Learned estimates of DFT results (not calculations).

Within ML-r2SCAN, a CuNaTe(11-24) slab (P63/mmc) is found to have a valence band maximum below the vacuum level of 4.08 eV. Within ML-r²SCAN+rVV10, a RhCsSe2(100) slab (Pbcm) is found to have a valence band maximum below the vacuum level of 2.85 eV. Within ML-r²SCAN+rVV10, the (131) surface of Rb3In2I5 (C2/m) is found to have a valence band maximum below the vacuum level of 4.90 eV. a Sn2Pb2BaS7(100) slab (Cmc21) was studied in ML-r2SCAN, where its valence band maximum below the vacuum level equals 5.57 eV.